Estimates, from a fitted model

Note that the room-temperature ML-estimated low-frequency dielectric constant of Gd₃CrBr₃O₆ is 8.8.

Bi0.33Y0.67VO4 has a room-temperature ML-estimated static dielectric constant of 18.